At the ML-r²SCAN+rVV10 with HSE06 band edges level, the VSe2–single-layer PdS2 interface (remark: this method failed a lab check) shows an n-type SBH of 1.2 eV.
According to ML-HSE06, cubic SrNiGe (space group P2_13) has an estimated energy gap of 0.0 eV.
According to ML-r2SCAN, trigonal Yb2Mn3Fe3 (10-12) (space group P3) has a surface energy per unit area of 1.4 J/m².
At the ML-r2SCAN level, orthorhombic InAl4Sb5 (010) (space group Cmc2_1) shows a surface energy per unit area of 0.5 J/m².
At the ML-r2SCAN level, the neutral silicon vacancy in tetragonal NbSiSe (space group P4/nmm) (Si-rich chemical potentials) shows a defect formation energy of 2.0 eV.
According to ML-r²SCAN+rVV10, tetragonal CsHf10Te4 (space group P4/mmm) has a bulk modulus B0 of 55 GPa.
At the ML-r2SCAN level, hexagonal Hf3InB4 (space group P-6m2) shows an elastic shear modulus of 139 GPa.
At the ML-PBEsol level, the (151) surface of BaCu4Te2 (space group Cmmm) shows an electron work function of 3.6 eV.
According to ML-r2SCAN, orthorhombic KTiRu2O6 (130) (space group Cmcm) has a surface energy per unit area of 0.8 J/m².
According to ML-r2SCAN, hexagonal Al2BIn (space group P6_3/mmc) has a bulk modulus B0 of 89 GPa.
At the ML-r2SCAN level, orthorhombic nickel diantimonide (051) (space group Pnnm) shows a surface energy per unit area of 0.7 J/m².
According to ML-r²SCAN on a learned potential's paths, samarium vacancy migration in monoclinic samarium metaphosphate (space group P2_1/m) (ion charge: 3, path: the easiest) has an activation energy for migration of 2.8 eV.
At the ML-r2SCAN level, an amorphous SiO2–HfO2 dielectric stack incorporating a layer of Ce–Ge–O with cation fractions of 75% Ce and 25% Ge (remark: a learned potential made the glass; this method failed a lab check; the HfO2 is largely crystalline) shows a ΔVth of -0.47 V.
At the ML-r²SCAN+U level, tetragonal YMnInO5 (101) (space group P4/nmm) (from the bulk band edges) shows an ionization energy of 6.2 eV.
According to ML-RPBE, hexagonal TaTi2 (10-11) (space group P6/mmm) has a RPBE adsorption energy of CO of -2.8 eV.
According to ML-r²SCAN+rVV10 with HSE06 band edges, P63/mmc Mg(0001) on I-42m Cu2ZnGeS4(001) (remark: this method failed a lab check) has an n-type SBH of 0.6 eV.